Surrogate-model predictions

At the estimated HSE06 level, a substitutional carbon impurity at the oxygen site paired with a substitutional indium impurity at the germanium site (C(O)–In(Ge)) in hexagonal germanium(IV) oxide shows an association energy for neutral pair from neutral constituents (positive = bound) of 2.54 eV.
According to ML-estimated HSE06, a substitutional hafnium impurity at the tungsten site paired with a substitutional molybdenum impurity at the tungsten site (Hf(W)–Mo(W)) in tungstenite (tungsten(IV) sulfide) (#194) has an association energy for Fermi energy at mid-gap (positive = bound) of -0.14 eV.
At the surrogate HSE06 level, Al on Ti's site next to interstitial Cl in anatase TiO2 (I41/amd) shows an association energy for Al(Ti)[-] + Cl(i)[+] → (Al(Ti)-Cl(i))[0] (positive = bound) of 0.5 eV.
According to ML-estimated r2SCAN, the cadmium–vacancy pair moving on the indium sublattice in InP (indium monophosphide) (q=-4) has a migration barrier of 1.83 eV.
According to ML-estimated HSE06, a substitutional nitrogen impurity at the oxygen site paired with a substitutional tin impurity at the aluminum site (N(O)–Sn(Al)) in alpha-aluminum(III) oxide (remark: shallow levels aren't counted) has a charge-state transition level (2+/+) referenced to the VBM of 0.86 eV.
According to estimated r2SCAN, the zinc–vacancy pair moving on the yttrium sublattice in bixbyite yttrium sesquioxide (#206) (q=-3) has a migration barrier of 2.4 eV.
At the surrogate r2SCAN level, Lu(i) migration in GaP (gallium monophosphide) (q=+3) shows a migration barrier of 1.73 eV.
At the ML-predicted HSE06 level, a substitutional niobium impurity at the molybdenum site paired with a substitutional yttrium impurity at the molybdenum site (Nb(Mo)–Y(Mo)) in 2H-moly disulfide (#194) shows an association energy for Nb(Mo)[-] + Y(Mo)[-] → (Nb(Mo)-Y(Mo))[2-] (positive = bound) of -0.49 eV.
According to ML-HSE06, Ag on C's site next to B on Si's site in 4H-SiC (P63mc) (remark: shallow levels aren't counted) has a charge-state transition level (2+/+) referenced to the VBM of 0.08 eV.
At the ML-estimated HSE06 level, Ag on Zn's site next to interstitial Fe in wurtzite ZnO (P63mc) shows an association energy for neutral pair from neutral constituents (positive = bound) of 2.36 eV.
According to surrogate HSE06, a substitutional rhenium impurity at the gallium site paired with a substitutional selenium impurity at the arsenic site (Re(Ga)–Se(As)) in GaAs (gallium monoarsenide) has an association energy for Re(Ga)[+] + Se(As)[+] → (Re(Ga)-Se(As))[2+] (positive = bound) of -0.2 eV.
At the ML-estimated HSE06 level, a substitutional silicon impurity at the tin site paired with the tin vacancy (Si(Sn)–V(Sn)) in tetragonal rutile tin(IV) oxide (remark: shallow levels aren't counted) shows a charge-state transition level (2+/+) referenced to the VBM of 0.02 eV.
According to ML-predicted HSE06, a substitutional cadmium impurity at the magnesium site paired with a substitutional zinc impurity at the magnesium site (Cd(Mg)–Zn(Mg)) in MgO (magnesium monoxide) has an association energy for neutral pair from neutral constituents (positive = bound) of 0.09 eV.
At the estimated HSE06 level, Fe on In's site next to Sc on Zn's site in InGaZnO4 (P2/m) (an ordered alloy) (remark: shallow levels aren't counted) shows a charge-state transition level (+/0) referenced to the VBM of 2.2 eV.
According to estimated HSE06, a substitutional tellurium impurity at the oxygen site paired with an oxygen interstitial (Te(O)–O(i)) in beta-gallium sesquioxide (#12) has an association energy for Te(O)[4+] + O(i)[+] → (Te(O)-O(i))[5+] (positive = bound) of 0.72 eV.
According to estimated HSE06, a substitutional magnesium impurity at the hafnium site paired with the nickel interstitial (Mg(Hf)–Ni(i)) in o-hafnium(IV) oxide (#29) has an association energy for Mg(Hf)[2-] + Ni(i)[3+] → (Mg(Hf)-Ni(i))[+] (positive = bound) of 2.29 eV.